Calculated results with some random noise added

approximate HSE06 run on wurtzite AlN (space group P63mc), V_N defect next to Y at a site normally held by Al finished: (+2/+1) level measured from the valence band maximum = 1.31 eV
approximate HSE06 run on monoclinic HfO2, complex of nitrogen at an oxygen site and tantalum at a hafnium site finished: energy of the -1/-2 transition above the valence band top = 5.3 eV